Estimated by a model fitted to DFT

Calculations on He_int [+2] in MgO (Fm-3m) (rock-salt) with ML-estimated HSE06 yield an energy barrier for diffusion (excluding formation) of 1.17 eV.
With surrogate HSE06, we obtain for W in interstitial configuration in charge state 0 in ZnTe (zinc-blende) a diffusion barrier of 1.15 eV.